Surrogate-model predictions

Q: What does ML-predicted HSE give for migration of the cadmium interstitial in HfO2 in Pca21 (polar orthorhombic, 2+ charge state)?
A: The migration barrier is 1.59 eV.